Estimated by a model fitted to DFT

P63mc CdSe(0001)A on I4/mcm TlInTe2(100) was studied in estimated r2SCAN+rVV10, where its work per unit area to separate the interface into two free surfaces equals 0.51 J/m2.
rhombohedral Sr3P2O8(0001) on top of monoclinic Ta2O5(100) was studied in estimated r2SCAN+rVV10, where its work per unit area to separate the interface into two free surfaces equals 0.91 J/m2.
Within estimated r2SCAN+rVV10, hexagonal Sr(0001) on top of trigonal SrMg2Sb2(10-11) (remark: this method failed a lab check: work of separation) is found to have a work per unit area to separate the interface into two free surfaces of 0.73 J/m2.
Within estimated r2SCAN+rVV10, orthorhombic NdScO3(001) on top of orthorhombic FeAs2(001) is found to have a work per unit area to separate the interface into two free surfaces of 1.62 J/m2.
P-62m TaN(11-20) on Fm-3m Ir(110) was studied in estimated r2SCAN+rVV10, where its work per unit area to separate the interface into two free surfaces equals 3.03 J/m2.
hexagonal Sr(10-11) on top of orthorhombic MgGeN2(100) was studied in estimated r2SCAN+rVV10 (remark: this method failed a lab check: work of separation), where its work per unit area to separate the interface into two free surfaces equals 2.08 J/m2.
orthorhombic Ca3SiO(001) on top of cubic K3AuO(110) was studied in estimated r2SCAN+rVV10, where its work per unit area to separate the interface into two free surfaces equals 0.95 J/m2.
Within estimated r2SCAN+rVV10, hexagonal Re(0001) on top of hexagonal TaSi2(0001) is found to have a work per unit area to separate the interface into two free surfaces of 5.68 J/m2.
Within estimated r2SCAN+rVV10, cubic GaN(100) on top of orthorhombic MgB4(100) is found to have a work per unit area to separate the interface into two free surfaces of 2.69 J/m2.
cubic Bi2Ir2O7(111) on top of tetragonal BaSe3(100) was studied in estimated r2SCAN+rVV10 (remark: this method failed a lab check: work of separation), where its work per unit area to separate the interface into two free surfaces equals 1.07 J/m2.
Within estimated r2SCAN+rVV10, Fm-3m LaS(100) on P41212 Ti5Si4(001) is found to have a work per unit area to separate the interface into two free surfaces of 1.7 J/m2.
trigonal HfS2(0001) on top of tetragonal Ca3BN3(110) was studied in estimated r2SCAN+rVV10, where its work per unit area to separate the interface into two free surfaces equals 0.63 J/m2.
trigonal CaMg2Sb2(0001) on top of tetragonal LaOF(100) was studied in estimated r2SCAN+rVV10, where its work per unit area to separate the interface into two free surfaces equals 1.21 J/m2.
Within estimated r2SCAN+rVV10, tetragonal PaAs2(001) on top of orthorhombic PdSe2(001) (remark: this method failed a lab check: work of separation) is found to have a work per unit area to separate the interface into two free surfaces of 1.01 J/m2.
Within estimated r2SCAN+rVV10, F-43m NbFeSb(110) on P42/nmc HfO2(100) is found to have a work per unit area to separate the interface into two free surfaces of 1.56 J/m2.
I4/m Zr5Te4(100) on P63/mcm Hf5Ge3(10-10) was studied in estimated r2SCAN+rVV10, where its work per unit area to separate the interface into two free surfaces equals 1.66 J/m2.
Within estimated r2SCAN+rVV10, hexagonal Ti2GaN(0001) on top of W(111) [Pm-3n] is found to have a work per unit area to separate the interface into two free surfaces of 5 J/m2.
Within estimated r2SCAN+rVV10, orthorhombic LiC(101) on top of orthorhombic SrZnO2(001) is found to have a work per unit area to separate the interface into two free surfaces of 1.18 J/m2.
orthorhombic TaIrTe4(001) on top of orthorhombic Ag3PS4(010) was studied in estimated r2SCAN+rVV10 (remark: this method failed a lab check: work of separation), where its work per unit area to separate the interface into two free surfaces equals 0.39 J/m2.
K(110) on CoSi(110) (FeSi structure) was studied in estimated r2SCAN+rVV10 (remark: this method has passed no lab check, and failed one on pairs that react), where its reversible work per unit area to separate the interface into two free surfaces equals 1.3 J/m2.
Within estimated r2SCAN+rVV10, hexagonal HfB2(10-11) on top of cubic RbBr(100) (remark: this method failed a lab check: work of separation) is found to have a work per unit area to separate the interface into two free surfaces of 0.45 J/m2.
Im-3m Fe(100) on Pm-3m NbO(100) was studied in estimated r2SCAN+rVV10, where its work per unit area to separate the interface into two free surfaces equals 5.47 J/m2.
cubic La(110) on top of tetragonal Gd2BiO2(101) was studied in estimated r2SCAN+rVV10, where its work per unit area to separate the interface into two free surfaces equals 2.25 J/m2.
Within estimated r2SCAN+rVV10, orthorhombic Sr3Sn2O7(100) on top of tetragonal Cu2S(101) is found to have a work per unit area to separate the interface into two free surfaces of 0.76 J/m2.
Within estimated r2SCAN+rVV10, cubic Co(110) on top of monoclinic LiTa3O8(110) (remark: this method failed a lab check: work of separation) is found to have a work per unit area to separate the interface into two free surfaces of 0.7 J/m2.
Within estimated r2SCAN+rVV10, cubic Na(100) on top of hexagonal Tc(0001) is found to have a work per unit area to separate the interface into two free surfaces of 1.36 J/m2.
tetragonal V8N(100) on top of orthorhombic RuAs2(101) was studied in estimated r2SCAN+rVV10 (remark: this method failed a lab check: work of separation), where its work per unit area to separate the interface into two free surfaces equals 4.33 J/m2.
cubic ZrRu(110) on top of hexagonal TaSi2(0001) was studied in estimated r2SCAN+rVV10, where its work per unit area to separate the interface into two free surfaces equals 4.35 J/m2.
Within estimated r2SCAN+rVV10, orthorhombic CuTe(001) on top of hexagonal Ho(0001) is found to have a work per unit area to separate the interface into two free surfaces of 1.92 J/m2.
cubic PrMg2(111) on top of monoclinic Ir4Si5(100) was studied in estimated r2SCAN+rVV10, where its work per unit area to separate the interface into two free surfaces equals 3.02 J/m2.
cubic TiN(100) on top of tetragonal BaAu2O4(110) was studied in estimated r2SCAN+rVV10 (remark: this method failed a lab check: work of separation), where its work per unit area to separate the interface into two free surfaces equals 1.98 J/m2.
cubic HfW2(110) on top of cubic CoSb3(110) was studied in estimated r2SCAN+rVV10 (remark: this method failed a lab check: work of separation), where its work per unit area to separate the interface into two free surfaces equals 3.59 J/m2.